Estimates, from a fitted model

Columns: ML-estimated volume per atom V₀ [Å³ per atom]; ML-estimated Young modulus [GPa]; ML-estimated shear modulus G [gigapascals]
Mo2Se5 21 63 25.3
Ge0.969Ga0.0208Fe0.0052Mo0.005O2 12.3 130 49.8
FeLa2O6Ti 12.4 160 63
Na3Pd2I5 33 18 6.6
NiPrSi2 17.3 180 70
Lu7Te2Ir2 (space group Imm2) 25 90 33.0
Co2H4MgS10Ta2 17.7 57 22.1
SrNiAsF 17.7 80 32.5
FFeNaO4Se 13.1 78 31.0
Ba2CrO5 17.0 63 24.2
Ca3ZrBe2Si2As6O20 13.6 90 35.9
BiO8RbW2 14.5 90 35.7
AuGe3Nd2 22 110 41.0
Tb3TiSeH7OCl (space group Pbca) 12.6 90 37.9
H3NO7SeSr 11.6 37 14.1
Li4Hf2Si7O20 11.9 130 56
AsFMnSr 19.9 78 31.7
Al3BiO12Y4 11.6 220 86
Cr3CuS12Sn4 20 75 30.9
MoTa 16.6 230 86
LuC3H2N9O5 13.5 27 10.4
O6Sr2TbY 15.1 150 60
CoF6Ga 11.8 90 39.7
SmCrC4O9 14.2 65 25.3